# Estimates from a network trained on simulations (not calculations)

Calculations on In0.3125Ga0.6875As0.375Sb0.625/Hg0.625Cd0.375S0.25Se0.75 on ZnTe(001) with ML-HSE06 with spin–orbit coupling (remark: this method failed a lab check) yield an electron barrier from the first layer into the second of -0.72 eV.
Calculations on In0.1875Ga0.8125N/Al0.25Ga0.75N on GaN(10−10) with ML-HSE06 with spin–orbit coupling (remark: this method failed a lab check) yield an electron barrier from the first layer into the second of 0.71 eV.